Predictions of a model fitted to DFT for possibly hypothetical materials:

Calculations on Cd2NbTaO7 (space group P-1) with ML-r2SCAN yield a predicted VBM–CBM gap of 3.20 eV.

Calculations on a neutral N vacancy in Zr5O2N5 (space group C2/m) (N-rich limit) with ML-r2SCAN yield an energy of formation of 3.29 eV.

With ML-r2SCAN, we obtain for a neutral Pt vacancy in PtS (platinum(II) sulfide) (space group P4_2/m) (Pt-rich limit) an energy of formation of 2.26 eV.

Calculations on amorphous silicon lanthanum yttrium oxide (La/(Si+La+Y) = 0.42, Y/(Si+La+Y) = 0.09) with ML-r2SCAN (remark: a learned potential made the glass) yield a predicted bandgap energy with band tails included of 4.56 eV.

With ML-r2SCAN with HSE06 band edges, we obtain for β-Ga2O3(001) covered by zirconium monogermanide (remark: this method failed a lab check) a barrier height ΦBn of -0.01 eV.

With ML-HSE06, we obtain for GdErGe2O7 (space group Cmme) a high-frequency dielectric constant of 3.50.

Calculations on Na4GeTe4·14H2O (space group C2) with ML-r2SCAN+rVV10 yield a ΔHf of -1.03 eV/atom.

With ML-r2SCAN, we obtain for Fe–Si–B glass (83 at.% Fe, 8 at.% Si and 9 at.% B) (remark: a learned potential made the glass) a ρ of 7.25 g/cm^3.

With ML-r2SCAN with HSE06 band edges, we obtain for zinc oxide (10-10) covered by yttrium monotelluride (remark: this method failed a lab check) a barrier height ΦBn of -0.16 eV.

Calculations on YTlFe2BrCl8 (space group C2) with ML-r2SCAN+U+rVV10 yield a predicted VBM–CBM gap of 0.94 eV.

Calculations on RbMgF3 (rubidium magnesium fluoride) (space group C2/m) with ML-r2SCAN+rVV10 yield an average electron effective mass of 0.51 mₑ.

With ML-r2SCAN with hybrid band edges, we obtain for the monolayer molybdenum disulfide/a-Dy0.7Zr0.3O1.41N0.16 interface (remark: a learned potential made the glass; this method failed a lab check; 4f levels left out) a ΔEc (Dy0.7Zr0.3O1.41N0.16 relative to MoS2) of 3.00 eV.

Calculations on the AlP1−xSbx (x = 0.625)/HgxCd1−xSe (x = 0.4375) heterojunction on a (001) InP substrate with ML-HSE06 + spin-orbit coupling (remark: this method failed a lab check) yield a barrier height for electrons going from AlP0.375Sb0.625 to Hg0.4375Cd0.5625Se of -1.26 eV.

Calculations on Cu2MnGeTeS3 (space group Cm) with ML-r2SCAN+rVV10 yield a compression modulus of 71 GPa.

With ML-r2SCAN+rVV10 with HSE06 band edges, we obtain for monolayer GaS on Bi(0001) (remark: this method failed a lab check) a barrier height ΦBn of 0.48 eV.

With ML-r2SCAN+U, we obtain for MgNi2F6 (space group P-31m) a predicted VBM–CBM gap of 5.18 eV.

With ML-r2SCAN+rVV10 with HSE06 band edges, we obtain for a silver chloride (110)/Sr3SiO(001) junction, fit 2 a barrier height for holes going from AgCl to Sr3SiO of -2.23 eV.

With ML-r2SCAN, we obtain for dilute-limit V incorporation in fcc rhodium metal a solution energy relative to the elemental solute of -1.73 eV.

Calculations on HfSn (space group P4/mmm) with ML-r2SCAN+rVV10 yield a compression modulus of 114 GPa.

Calculations on TlLaMo2O8 (space group I-4) with ML-r2SCANh yield a ΔHf of -2.42 eV/atom.

With ML-r2SCAN, we obtain for NaPt2O4 (space group Fd-3m) a compression modulus of 123 GPa.

Calculations on Cs6Ba8Mg2NF23 (space group Imm2) with ML-HSE06 yield a predicted VBM–CBM gap of 2.87 eV.

With ML-r2SCAN+rVV10 with HSE06 band edges, we obtain for Zn(0001) on SnO2(100) (rutile structure) a barrier height ΦBn of -0.60 eV.

Calculations on monolayer SnSe2 on Ti2CCl2 with ML-r2SCAN+rVV10 yield an unrelaxed work of separation W_sep of 0.23 J/m².

Calculations on diamond(111) covered by ruthenium with ML-r2SCAN with HSE06 band edges (remark: this method failed a lab check) yield a barrier height ΦBn of 4.38 eV.

Calculations on a germanium selenide (001)/cobalt(II) fluoride (110) junction, fit 2 with ML-r2SCAN+rVV10 with HSE06 band edges yield a barrier height for holes going from GeSe to CoF2 of 2.24 eV.

With ML-HSE06, we obtain for amorphous As11Ga6Ge8Sb66S9 (remark: a learned potential made the glass) a predicted band gap excluding tail states of 1.30 eV.

With ML-r2SCAN, we obtain for YAsO4 (yttrium arsenate) (space group P2/c) an average electron effective mass of 0.53 mₑ.

With ML-r2SCAN+rVV10, we obtain for amorphous BSiZrON (20.2 at.% B, 14.5 at.% Si, 6.6 at.% Zr, 31.1 at.% O and 27.6 at.% N) (remark: a learned potential made the glass) an E_form of -1.95 eV/atom.

With ML-r2SCAN, we obtain for Be2Rh2O5 (space group Cm) an electronic part of the relative permittivity at the r²SCAN level of 6.70.

Calculations on the (021) facet of GdFe3Al9 (space group C2/m) with ML-r2SCAN yield a r²SCAN adsorption energy of Cl of -1.96 eV.

Calculations on RbLi11TaSb3S16 (space group P2_1) with ML-r2SCAN and r2SCAN+rVV10 yield a static dielectric constant κ of 7.6.